Rough figures, taken from calculations and perturbed at random

Within approximate HSE06, Ca replacing a Ga atom next to F in place of one N atom in wurtzite GaN is found to have a binding energy (positive if they attract) (between neutral defects) of 3.17 eV.
One Zr atom in place of a host Si atom in the first coordination shell of one C atom in place of a host O atom in α-quartz SiO2 was studied in approximate HSE06 (remark: C_O–Zr_Si(+2) may not be converged; the host may rearrange around C_O–Zr_Si(+1)), where its +2/+1 thermodynamic level (from VBM) equals 2.07 eV.
The Mg_Al-V_O complex in sapphire (Al2O3) was studied in approximate HSE06, where its energy of the 0/-1 transition above the valence band top equals 4.64 eV.
Within approximate HSE06, a nearest-neighbor pair of substitutional N on the O sublattice and a N_O substitution in bixbyite Sc2O3 is found to have an energy of the +1/-2 transition below the conduction band bottom of 2.35 eV.